Machine-learning estimates, not calculations

| crystal | symmetry | system | theory | remark | result |
|---|---|---|---|---|---|
| C | No. 227 | nitrogen–nitrogen complex (N$_{\mathrm{i}}$–N$_{\mathrm{i}}$) | ML-DFT-HSE06 | shallow levels aren't counted | trap level E$_{t}$ − E$_{v}$ (2-/0) 4.82 eV |
| monoclinic HfO$_{2}$ | - | bromine–niobium complex (Br$_{\mathrm{O}}$–Nb$_{\mathrm{Hf}}$) | ML-predicted DFT-HSE06 | shallow levels aren't counted | trap level E$_{t}$ − E$_{v}$ (0/1+) 4.04 eV |